Estimates for ideal, clean interfaces

At the estimated r²SCAN+rVV10 level, Pd₂B(010) on top of Hf₂Si(001) shows a work of separation of 4.17 J m-2.

At the estimated r²SCAN+rVV10 level, P63/m Nb3Se4(10-10) on Pnma Ca2SiO4(100) (remark: this method failed a lab check: work of separation) shows a work of separation of 1.1 J m-2.